Estimates from a network trained on simulations for real and hypothetical materials (not simulated directly).

orthorhombic ZnSn$_2$O$_3$ in Cmmm by ML-HSE06 → electronic permittivity 6.00
BaBi6O4(AsO4)4 in P-1 by ML-r²SCAN → electronic permittivity 4.46
tetragonal KAlSi$_4$Te$_{10}$ in I-4 by ML-r²SCAN → electronic permittivity by r2SCAN 5.51
SnGeClF3 in R-3m by ML-HSE06 → electronic permittivity 3.34
monoclinic Mn$_2$V$_6$Fe$_3$Sb$_3$O$_{31}$ in P2$_1$/c by ML-HSE06 → electronic permittivity 4.23
Al7Zn8InP8S8 in Amm2 by ML-r²SCAN → electronic permittivity by r2SCAN 6.41
beta-BeO by ML-r²SCAN → electronic permittivity by r2SCAN 2.87
tetragonal BeZnP$_4$ in P4$_3$ by ML-r²SCAN → electronic permittivity by r2SCAN 8.9
monoclinic Li$_{11}$TiAs$_5$ in Cm by ML-r²SCAN → electronic permittivity by r2SCAN 8.2
triclinic Dy$_{12}$Pb$_5$S$_{28}$ in P1 by ML-r2SCANh → electronic permittivity 7.92
monoclinic ZnSc$_3$Rh$_5$TiO$_{15}$ in C2/m by ML-r²SCAN → electronic permittivity 6.34
trigonal NaLiCaMgP$_2$ in P3m1 by ML-r²SCAN → electronic permittivity 6.64